Machine-learning estimates, not calculations

Task: estimate the ML-estimated r2SCAN+rVV10 result for Fe(110) covered by FePt(101).
Answer: ideal work of separation 4.54 J/m^2

Task: estimate the ML-estimated r2SCAN+rVV10 result for SrHCl(001) covered by Bi2SiO5(110).
Answer: ideal work of separation 0.25 J/m^2

Task: estimate the ML-estimated r2SCAN+rVV10 result for R-3m SrSn2As2(0001) on I4/mcm Hf2Ge(101).
Answer: ideal work of separation 1.4 J/m^2

Task: estimate the ML-estimated r2SCAN+rVV10 result for Pd2Ge(10-10) covered by TiTc(110).
Answer: ideal work of separation 4.05 J/m^2

Task: estimate the ML-estimated r2SCAN+rVV10 result for Al3Sc(111) on a Ti-terminated 211 MAX-type Ti2SC(0001) substrate (remark: this method has passed no lab check, and failed one on pairs that react).
Answer: ideal work of separation 3.49 J/m^2

Q: What does ML-estimated r2SCAN+rVV10 give for MgMoN2(0001) covered by ZnO(11-20)?
A: The ideal work of separation is 2.26 J/m^2.

Q: What does ML-estimated r2SCAN+rVV10 give for TaMoN(001) covered by Ni3Se2(10-11)?
A: The ideal work of separation is 1.45 J/m^2.

Task: estimate the ML-estimated r2SCAN+rVV10 result for Cr(110) covered by V2AlC(10-10).
Answer: ideal work of separation 3.47 J/m^2

Q: What does ML-estimated r2SCAN+rVV10 give for hexagonal CdSe(10-10) covered by TiRu(100) (remark: this method failed a lab check: work of separation)?
A: The ideal work of separation is 1.89 J/m^2.

Q: What does ML-estimated r2SCAN+rVV10 give for α-W(100) covered by YCo5(11-21)?
A: The ideal work of separation is 4.92 J/m^2.

Task: estimate the ML-estimated r2SCAN+rVV10 result for hexagonal CdSe(0001)A covered by TaSi2(0001) (remark: this method failed a lab check: work of separation).
Answer: ideal work of separation 1.22 J/m^2

Q: What does ML-estimated r2SCAN+rVV10 give for ScPd3(111) covered by Nb5Si3(101)?
A: The ideal work of separation is 3.51 J/m^2.